Predictions of a model fitted to DFT for known or invented materials.

Y2Mn6Ga10Ni2O29 (space group Pmn21)
functional: ML-r²SCAN+U
hole effective mass: 8.6 m₀

Se14H9IV4O2 (space group No. 167)
functional: ML-r²SCAN+rVV10
hole effective mass: 4.4 m₀

Ag3CrF6 (space group No. 15)
functional: ML-r2SCAN
hole effective mass: 8.9 m₀

PbBi6Te10 (space group No. 166)
functional: ML-r²SCAN+rVV10
hole effective mass: 0.302 m₀

RbTl2HoBr8 (space group P2/m)
functional: ML-r²SCAN+rVV10
hole effective mass: 2.66 m₀

C6H22BiCl6N3O (space group No. 2)
functional: ML-r²SCAN+rVV10, without spin-orbit coupling, averaged at 300 K, over all directions
⟨mh*⟩: 3.9 m₀

Ca2TiWO6 (space group No. 2)
functional: ML-r²SCAN+U
hole effective mass: 3.9 m₀

LiGaAl2O5 (space group Ima2)
functional: ML-r2SCAN
hole effective mass: 2.10 m₀

Ca6As2PN (space group No. 14)
functional: ML-r²SCAN+rVV10
hole effective mass: 1.17 m₀

Ag2GaAlTe4 (space group No. 82)
functional: ML-r²SCAN+rVV10
hole effective mass: 0.49 m₀

MgTa2O4 (space group No. 60)
functional: ML-r2SCAN
hole effective mass: 0.70 m₀

In2NpF2O4 (space group No. 12)
functional: ML-r²SCAN+rVV10
hole effective mass: 11.7 m₀

ScMoO4Cl (space group P-1)
functional: ML-r2SCAN
hole effective mass: 2.66 m₀

(H3O)2CsGaF6 (space group No. 205)
functional: ML-r2SCAN
hole effective mass: 25.3 m₀

CaRuO5 (space group No. 194)
functional: ML-r2SCAN
hole effective mass: 3.9 m₀

RaIrF6 (space group No. 12)
functional: ML-r2SCAN
hole effective mass: 17.0 m₀

Fr2LiEuCl6 (space group No. 225)
functional: ML-r²SCAN+rVV10
hole effective mass: 2.81 m₀

Cu(BF4)2 (space group No. 12)
functional: ML-r²SCAN+U
hole effective mass: 21.0 m₀

CsNaTe (space group No. 129)
functional: ML-r²SCAN+rVV10
hole effective mass: 1.56 m₀

AgAlF5 (space group No. 15)
functional: ML-r2SCAN
hole effective mass: 5.9 m₀

Tl2LiSbCl6 (space group No. 225)
functional: ML-r²SCAN+rVV10
hole effective mass: 1.56 m₀

Ca3Na2Mo(PO4)4 (space group No. 4)
functional: ML-r²SCAN+U
hole effective mass: 20.0 m₀

SrGePa2O8 (space group I-4m2)
functional: ML-r2SCAN
hole effective mass: 1.97 m₀

Li2ZrCu2SnO6 (space group No. 51)
functional: ML-r2SCAN
hole effective mass: 3.4 m₀